Task: estimate the ML-DFT (r2SCAN) result for Ba2CdOsO6 [Fm-3m].
Answer: electron spin polarisation at ε_F 100 %

Q: What does ML-DFT (r2SCAN) give for MnIr9Al2 [P4/mmm]?
A: The electron spin polarisation at ε_F is 9 %.